A fitted model's guesses.

When Ba3Rh4Ga2 (C2/m) is calculated with ML-DFT (r2SCAN), the ωp is 2.57 eV.
When In6B (P2/m) is calculated with ML-DFT (r2SCAN), the ωp is 6.26 eV.
When PtBe4Zn (F-43m) is calculated with ML-DFT (r2SCAN), the r2SCAN plasma frequency is 3.65 eV.
When ScZn2Ga (Cm) is calculated with ML-DFT (r2SCAN), the ωp is 4.49 eV.
When Nb12Si3Pt (Pmmm) is calculated with ML-DFT (r2SCAN), the ωp is 2.70 eV.
When NaMgAg3Hg (Pm) is calculated with ML-DFT (r2SCAN), the ωp is 6.02 eV.
We ran ML-DFT (r2SCAN) on Ti4WC4N (R-3m) and found that its ωp is 4.73 eV.
When Ta6GaO12 (R-3) is calculated with ML-DFT (r2SCAN), the ωp is 0.93 eV.
We ran ML-DFT (r2SCAN) on Ca4SrAu3 (Cc) and found that its ωp is 2.57 eV.
We ran ML-DFT (r2SCAN) on WCr4Ru (F-43m) and found that its ωp is 3.89 eV.
We ran ML-DFT (r2SCAN) on Nb2NiP3 (C2/m) and found that its ωp is 2.65 eV.
We ran ML-DFT (r2SCAN) on Sc2V8CrSi2Ge3 (P4/mmm) and found that its ωp is 2.33 eV.